A single silicon impurity atom in Ni was studied in ML-r²SCAN, where its heat of solution from its element equals -1.53 eV. Within ML-r²SCAN+rVV10 with HSE06 band edges, Ta2GaC (0001) [P63/mmc]/Bi2MoO6 (120) [Pca21] (remark: this method failed a lab check) is found to have an electron barrier of 0.27 eV. Within an ML model of a dielectric-dependent hybrid+SOC, a LaAl0.25Sc0.75O3/Sr0.5Pb0.5TiO3 heterostructure, (001) orientation, at the in-plane lattice constant of CaZr0.75Ti0.25O3 (remark: this method failed a lab check) is found to have a hole barrier from the first layer into the second of -1.01 eV. Within ML-HSE06, a (0001)-oriented MgSnGa2O6 surface (space group R-3, no. 148) (from the bulk band edges) is found to have an ionization energy of 7.06 eV. ScAgSrSe2S (space group Cmcm, no. 63) was studied in ML-HSE06, where its electronic permittivity equals 6.92. Within ML-r²SCAN+rVV10, a NbN (100) contact to monolayer PtSe2 is found to have a unrelaxed work of separation of 1.55 J/m². a crystalline Bi3PtN4/a-HfO2 gate stack was studied in ML-r²SCAN (remark: a learned potential made the glass), where its unrelaxed work of separation equals 1.14 J/m². Within ML-r²SCAN+rVV10, a (001)-oriented LaSr4AsS4 surface (space group I4/m, no. 87) is found to have an ionization energy of 3.64 eV.